Compound & Space group & Functional & Hole eff. mass [m0] \\
\hline
AgInThCl6 & P-31c & ML-r²SCAN+rVV10 & 1.2 \\
CrMgO$_4$ & I4$_1$/a & ML-r2SCAN meta-GGA & 3 \\
Ba$_4$O$_{12}$Ru$_3$Sb & R-3m & ML-r2SCAN meta-GGA & 6 \\
C4H10ClPO3 & P21 & ML-r²SCAN+rVV10 & 12 \\
As$_3$Br$_2$Ca$_6$H & P-3m1 & ML-r²SCAN+rVV10 & 1.3 \\
Ge$_{11}$P$_{11}$Rb$_6$ & R3c & ML-r²SCAN+rVV10 & 4 \\
Ca2H2Se & I4/mmm & ML-r2SCAN meta-GGA & 0.5 \\
AgF$_4$Rh & Cmmm & ML-r2SCAN meta-GGA & 2.8 \\
BKP$_2$Rb$_2$ & P-3 & ML-r²SCAN+rVV10 & 2.5 \\
Ce$_2$O$_{48}$PuTh$_{21}$ & Pnma & ML-r2SCAN meta-GGA & 7 \\
ordered Ba$_{0.5}$Ca$_{0.5}$O$_2$ & C2/m & ML-r2SCAN meta-GGA & 2.4 \\
Co$_3$O$_{14}$P$_4$Ra & P2$_1$/c & ML-r²SCAN+U & 17 \\
BeGe$_2$O$_{10}$PV & Imm2 & ML-r2SCAN meta-GGA & 2.8 \\
CaH$_8$Lu$_2$ & Immm & ML-r2SCAN meta-GGA & 0.4 \\
Cu$_2$GeO$_4$ & C2/m & ML-r²SCAN+U & 3.1 \\
CrCs$_2$F$_6$Li & Fm-3m & ML-r²SCAN+U & 20 \\